Rough figures, taken from calculations and perturbed at random

| Compound | Symmetry | Case | Functional | Result |
|---|---|---|---|---|
| monoclinic HfO2 | P21/c | Sn on Hf's site next to Y on Hf's site | approximate DFT-HSE06 | (0/−) CTL above the VBM 0.7 eV |
| wurtzite AlN | No. 186 | Be–Zr complex (Be_Al–Zr_Al) | approximate DFT-HSE06 | (+/0) CTL above the VBM 0.66 eV |